Estimated by a model fitted to DFT

1. crystalline InGaZnO4, with Ga and Zn ordered in rows, Fe replacing an In atom paired with Zr substituting for Ga: ML-estimated HSE06 (remark: shallow levels aren't counted) ε(+1/0) − E_V 2.19 eV
2. monoclinic HfO2, As at an O site next to F on the O site: surrogate HSE06 (remark: shallow levels aren't counted) ε(0/-2) referenced to the valence band edge 5.46 eV
3. 4H-SiC, nitrogen interstitial beside substitutional magnesium on the silicon sublattice: surrogate HSE06 (remark: shallow levels aren't counted) transition level above valence band (-1/-2) 2.43 eV
4. α-Al2O3, C at an Al site paired with a Si atom occupying an O site: estimated HSE06 (remark: shallow levels aren't counted) thermodynamic charge transition level (+5/+3) from the valence band 1.99 eV
5. α-quartz SiO2, Cu_i defect paired with an interstitial F atom at nearest-neighbour distance: ML-estimated HSE06 (remark: shallow levels aren't counted) E(+1/0) − E_VBM 2.53 eV
6. Hf0.5Zr0.5O2 in hafnia's polar orthorhombic form, with Hf and Zr in alternate (001) planes, Cu on Hf's site next to Na on Zr's site: ML-HSE06 (remark: shallow levels aren't counted) location of ε(+1/0) above the valence band edge 0.58 eV
7. β-Ga2O3, 1NN complex of a single O atom replacing Ga with a single Mo atom replacing Ga: ML-HSE06 (remark: shallow levels aren't counted) transition level above valence band (+2/+1) 2 eV